Formula	Space group	Functional	Estimated E_gap [eV]
NbNi₂Si₂	I4/mmm	ML-r²SCAN	0.00